Estimates, from a fitted model

# ML-estimated static dielectric constant; ML-estimated incompressibility [GPa]; ML-estimated θ_D [K]; ML-estimated formation enthalpy [eV/atom]
BaHf0.23Ti0.77S3 is 68 63 290 -1.95
AgBiC3Cl2F5O4 is 8.4 21.8 200 -1.44
Ag2BaO7P2 is 10.7 60 270 -2.23
MgO8P2Zr is 8.7 105 600 -3.06
O6SmTiV is 21.7 122 450 -3.17
Ba3Si2Ge5Te3S26 is 10.8 24.6 220 -0.74
NiO7Si2Sr2 is 8.4 105 490 -3.01
Co3O27Te5V2W3 is 21.4 66 340 -1.68
LiMgS4V (R-3, no. 148) is 9.8 38.2 310 -1.17
TeI2 is 12.2 13.0 110 -0.09
Au3Ba4O10Pr is 14.8 84 270 -2.05
BiO3Sm is 30.9 84 280 -2.49
Ge6La3N11 is 15.5 137 480 -0.71
Ba2Nd0.92Pr0.08NbO6 is 43.7 132 370 -3.33
K2LiO4P is 6.9 43.2 390 -2.59
Be0.11Mg0.89O (Fm-3m, no. 225) is 10.0 165 920 -3.11
In5O12Tb3 is 12.4 162 430 -2.68
CoCsO8Se2 is 6.9 30.8 260 -1.16
Cl3Eu3MoS6 is 11.5 44.1 220 -1.77
CsYV2O7 is 10.2 45.3 310 -2.81
erbium orthoniobate (ErNbO4) is 18.2 180 430 -3.46
NaBrO2 is 6.2 24.9 240 -0.76
Al6MnSe13Sr3 is 10.0 37.7 240 -1.41
O3SeSn is 12.9 43.0 260 -1.29